# Learned estimates of DFT results for known or invented materials (not simulated directly)

ML-r²SCAN run on La6Ag5Au (space group No. 65) finished: ħω_p = 4.08 eV
ML-r2SCAN with HSE06 band edges run on interface between TiH2 and Si(111), with interfacial Se (remark: this method failed a lab check) finished: electron injection barrier = 0.28 eV